At the ML-r2SCAN level, cubic AlFe₂Ta in Fm3̄m, cubic (evaluated at temperature T = 300 K) shows an isotope-pure lattice thermal conductivity (LTC) of 52 W/mK.
At the ML-r2SCAN+rVV10 level, SnO monolayer on a PdBi₂ electrode shows an ideal work of separation (unrelaxed) of 0.25 J/m^2.